These calculated values have been blurred a little, so none is exact

zinc-blende GaAs, gallium on the arsenic site next to substitutional indium on the gallium sublattice by approximate HSE06 => binding energy (positive if they attract) (between neutral defects) 0.33 eV
wurtzite BeO, B occupying one Be site adjacent to the B_Be substitutional defect by approximate HSE06 => binding energy of the 0 complex 2.01 eV